compound; symmetry; case; theory; remark; EA [eV]
Sr3Ge2P4 (011); P21/c; from the bulk band edges; ML-DFT (r2SCAN); -; 2.66
In3AuSe8; C222; (100) surface, from the bulk band edges; ML-hybrid DFT (HSE06); -; 5.04
AsOF3; P-1; (100) surface, from the bulk band edges; ML-r2SCAN+rVV10; -; 5.13
AcTaO4; P2/c; (11-1) surface, from the bulk band edges; ML-hybrid DFT (HSE06); -; 1.80
Ga2SnTe (001); I-42d; from the bulk band edges; ML-r2SCAN+rVV10; -; 4.09
AuLi3HgO4; P-1; (001) surface, from the bulk band edges; ML-hybrid DFT (HSE06); -; 2.78
Ag2ZnSiS2Se2 (110); C2; from the bulk band edges; ML-r2SCAN+rVV10; -; 4.43
SGeO4; Cmmm; (010) surface, from the bulk band edges; ML-hybrid DFT (HSE06); -; 4.68
Al3GaAs4 (210); P-43m; from the bulk band edges; ML-r2SCAN+rVV10; -; 3.72
NaCrV2O7 (100); P2/c; from the bulk band edges; ML-r2SCAN+U; -; 3.12
Y2Te3; C2/m; (010) surface, from the bulk band edges; ML-r2SCAN+rVV10; -; 4.19
PrB2O4Cl (001); P21; from the bulk band edges; ML-hybrid DFT (HSE06); 4f levels left out; 2.06
BaSiP2 (101); I-42d; from the bulk band edges; ML-DFT (r2SCAN); -; 2.32
sodium sulfide (001); Pbcn; from the bulk band edges; ML-hybrid DFT (HSE06); -; 1.17
tantalum oxynitride (100); P21/c; from the bulk band edges; ML-DFT (r2SCAN); -; 5.13
Sm3GaS6; Pnnm; (110) surface, from the bulk band edges; ML-DFT (r2SCAN); 4f levels left out; 4.82
Ca2ZrSnO6 (210); Fm-3m; from the bulk band edges; ML-DFT (r2SCAN); -; 1.23
CaSbH5; Pbcm; (100) surface, from the bulk band edges; ML-hybrid DFT (HSE06); -; 2.67
LiPrSi2O6 (20-1); C2/c; from the bulk band edges; ML-hybrid DFT (HSE06); 4f levels left out; 1.36
HgCdO2 (10-14); R-3m; from the bulk band edges; ML-hybrid DFT (HSE06); -; 4.33
La3BeScS7 (10-10); P63; from the bulk band edges; ML-hybrid DFT (HSE06); -; 3.01
CdIn2SnP4 (102); I-42m; from the bulk band edges; ML-DFT (r2SCAN); -; 4.40
palmierite-type barium orthovanadate (0001); -; from the bulk band edges; ML-hybrid DFT (HSE06); -; 0.05
sodium thiophosphate (001); P-421c; from the bulk band edges; ML-hybrid DFT (HSE06); -; 2.48
Ga2Ti2O7; C2/m; (010) surface, from the bulk band edges; ML-hybrid DFT (HSE06); -; 3.44
FeB2O4 (100); P-1; from the bulk band edges; ML-r2SCAN+U; -; 2.68
PbB2(AsO4)2(OH)2 (20-1); C2/m; from the bulk band edges; ML-r2SCAN+U; -; 3.50
Be4S3Se (001); P-4m2; from the bulk band edges; ML-DFT (r2SCAN); -; 2.87
Y3AlO6 (11-20); R-3; from the bulk band edges; ML-DFT (r2SCAN); -; -0.15
ErInO3 (010); Pnma; from the bulk band edges; ML-DFT (r2SCAN); 4f levels left out; 3.20
K4Li4TiGe3O12 (014); P-1; from the bulk band edges; ML-DFT (r2SCAN); -; 0.78
perovskite sodium nickel fluoride (301); -; from the bulk band edges; ML-r2SCAN+U; -; 2.65